Approximate values: calculated results with some random noise added.

For vacancy-assisted diffusion of substitutional tin on aluminum sites in fcc Al, the vacancy formation energy expected from approximate r2SCAN is about 0.83 eV.
The entry for crystalline ZrN on top of ZrO₂, with 4.5 interfacial O atoms per nm² (remark: a learned potential made the glass) records the approximate r2SCAN unrelaxed work of separation as about 5.63 J/m².
Question: For Ta migration by the vacancy mechanism in Al (Fm-3m, fcc, on Al's site, paired with a vacancy of Al), what is the migration barrier (in all three dimensions) in approximate r2SCAN? Answer: 2.81 eV.
The entry for a Σ17(410) copper grain boundary with sulfur replacing the host atom at the compact site records the approximate r2SCAN segregation energy per defect as -1.01 eV.
With the approximate r2SCAN functional, the energy relative to the main interface site (in place of Ge, in the second atomic layer of Si0.75Ge0.25) for S substituting for Ge or Si at the Si/Si₀.₇₅Ge₀.₂₅(001) interface (1.66×10¹⁴/cm²) (remark: the alloy is an ordered stand-in) works out to about 0.00 eV.
Approximate r2SCAN with HSE06 band edges puts the electron barrier for a Lu contact on O-terminated diamond(111) (remark: this method failed its lab check) at about 3.43 eV.
Applied to a vacancy of O next to interstitial H in Si2N2O (Cmc21) (remark: v_O–H_i(+3) is lower with its parts further apart), approximate PBE0 gives the binding energy (positive if they attract) (v_O(+2) + H_i(+1) → v_O–H_i(+3)) as -2.11 eV.
The approximate r2SCAN functional places the energy relative to the main interface site (in place of Ga, in the eighth atomic layer of In0.5Ga0.5As) for Fe in place of Al, Ga or In at the interface of In0.5Al0.5As on In0.5Ga0.5As(001) (1.44×10¹⁴ per cm²) at -0.1 eV.
For the binding energy (positive if they attract) (between neutral defects) of the (O_P + S_P) complex in zinc-blende GaP (F4̄3m) (remark: the host may rearrange around O_P–S_P(0)), approximate HSE06 yields about 2.07 eV.
For the energy relative to the main interface site (in place of As, in the first atomic layer of In0.5Ga0.5As) for P incorporated on the As sublattice at the In₀.₅Al₀.₅As-on-In₀.₅Ga₀.₅As(001) interface (1.44×10¹⁴/cm²), the approximate HSE06 value is about 0.06 eV.
